At the ML-r2SCAN+U, with HSE06's ε∞ level, La₃FeAg₃I₁₂F₂ (P1) shows a static relative permittivity of 9.3.